# Learned estimates of DFT results

With ML-r2SCAN meta-GGA, we obtain for Cs3Ag2PdF9 (P4/m) a formation enthalpy of -2.16 eV per atom.
Calculations on Eu4ScZn5 (P4/mmm) with ML-r2SCAN meta-GGA yield a compression modulus of 42.9 GPa.
With ML-r2SCAN+rVV10 with HSE06 band edges, we obtain for orthorhombic BaB2Se6(001) on top of orthorhombic KO(110), coincidence cell 2 a valence band offset of BaB2Se6 with respect to KO of -0.75 eV.
Calculations on La and Mg on each other's sites in La4Pr2Mg3O12 (P-1) (charge: 0) with ML-r2SCAN meta-GGA yield a formation energy of a close antisite pair of 2.31 eV.
With ML-r2SCAN+rVV10, we obtain for amorphous Sn37Si30Zr18In15 oxide (remark: a learned potential made the glass) a ΔE_form of -2.43 eV per atom.
With ML-r2SCAN meta-GGA, we obtain for amorphous Ni45Fe44Nb11 (remark: a learned potential made the glass; the modulus is about 15% above a fully relaxed glass's) a Young's modulus E of 139 GPa.
Calculations on tetragonal Zn3P2(001) on top of tetragonal AlGaAs2(001) [zincblende (100)] with ML-r2SCAN+rVV10 with HSE06 band edges yield a valence band offset of Zn3P2 with respect to AlGaAs2 of 0.37 eV.
With ML-r2SCAN+rVV10 with HSE06 band edges, we obtain for NiAl(110)/LiTaO3(10−10) an n-type Schottky barrier of 1.10 eV.
Calculations on Zn0.5Cd0.5S0.375Se0.625/In0.6875Al0.3125Sb on InP(001) with ML-HSE06 with spin–orbit coupling (remark: this method failed a lab check) yield a conduction band offset of In0.6875Al0.3125Sb with respect to Zn0.5Cd0.5S0.375Se0.625 of 0.45 eV.
With ML-r2SCAN meta-GGA, we obtain for Nb2PdPt9 (P4/mmm) a plasma energy ħω_p of 3.16 eV.
Calculations on Bi6SeO12 (R-3) with ML-DFT (PBEsol) yield an estimated band-gap energy of 1.68 eV.
Calculations on substitutional Mn on the Sr site in SrSeO3 (P2_1/m) with ML-r2SCAN with HSE06 band edges (remark: further charges may be stable) yield a (+1/0) level relative to the valence band maximum of 1.29 eV.
With ML-r2SCAN meta-GGA, we obtain for amorphous Co67K9Nb10Ta14 (remark: a learned potential made the glass; the modulus is about 15% above a fully relaxed glass's) a Young's modulus E of 95 GPa.
Calculations on Pb4NiS5 (R-3m) with ML-r2SCAN+rVV10 (remark: without LO-TO splitting) yield an ω_max(Γ) of 263 1/cm.
Calculations on a-Ga15Te85 with ML-HSE06 hybrid DFT (remark: a learned potential made the glass) yield an estimated band gap (tail states excluded) of 1.19 eV.
With ML-HSE06 hybrid DFT, we obtain for a vanadium antisite on the Ga site in TlGaV2O8 (C2/m) (remark: further charges may be stable) a (+1/0) level relative to the valence band maximum of 2.01 eV.